Machine-learning estimates for known or invented materials (not simulated directly):

[ML-PBEsol] La12Ce3Sc4N17 in I4, No. 79: bulk elastic modulus = 124 GPa
[ML-r²SCAN] Y2ThSiON4 in Cmc21, No. 36: bulk elastic modulus = 163 GPa
[ML-r²SCAN] NaMg30AlO32 in P4/mmm, No. 123: bulk elastic modulus = 167 GPa
[ML-r²SCAN+rVV10] KLa4Tl2In2 in Pnma: bulk elastic modulus = 36 GPa